Rough figures, taken from calculations and perturbed at random.

In the approximate r2SCAN+rVV10 with HSE06 band edges description of the V2B3(010) [Cmcm]/Ag2SiS3(001) [P21/c] interface (remark: this method failed a lab check: a barrier's change between two metals on one substrate), the hole barrier is 1.49 eV.
With exchange and correlation described by approximate r2SCAN with HSE06 band edges, the hole barrier for a crystalline Mo3Tl/a-ZrO2 stack, interfacial oxygen 2 nm⁻² (remark: a learned potential made the glass; doubtful) is about 3.3 eV.
For monolayer InSe on Cr(100) (remark: the sheet didn't stay whole; this method failed a lab check: a barrier's change between two contacts, against spectra), the approximate r2SCAN+rVV10 with HSE06 band edges hole barrier is about 1.77 eV.
The entry for the ditungsten carbide (101) [Pbcn]/CaZn2As2(0001) [P-3m1] interface (remark: this method failed a lab check: a barrier's change between two metals on one substrate) records the approximate r2SCAN+rVV10 with HSE06 band edges hole barrier as -0.1 eV.
The table lists the approximate r2SCAN with HSE06 band edges hole barrier for an iron/a-ZrO2 stack (remark: a learned potential made the glass; doubtful) as about 3.2 eV.
Q: What is the approximate r2SCAN+rVV10 with HSE06 band edges hole barrier for Ccce AuSn4(010) on Pnnm FeSe2(010) (remark: this method failed a lab check: a barrier's change between two metals on one substrate)? A: 0.70 eV.
The hole barrier obtained with approximate r2SCAN with HSE06 band edges for the interface between Hf5Si3 and SiGe(110) is about 1.1 eV.
This section concerns the interface between nitinol and c-BN(110) (remark: this method failed its lab check), whose hole barrier in approximate r2SCAN with HSE06 band edges is 3.08 eV.
